Machine-learning estimates, not calculations

formula  symmetry  system  functional  remark  result
HfO2  Pca21  S on O's site next to Ta on Hf's site  ML-hybrid DFT (HSE06)  shallow levels aren't counted  ε(+1/0) − E_v 4.55 eV
monoclinic ZrO2  -  nearest-neighbor Li_Zr–Mo_Zr pair  ML-hybrid DFT (HSE06)  shallow levels aren't counted  ε(+1/-1) − E_v 1.27 eV
quartz (SiO2)  P3221  nearest-neighbor N_O–Cr_i pair  ML-estimated hybrid DFT (HSE06)  shallow levels aren't counted  ε(+1/0) − E_v 4.33 eV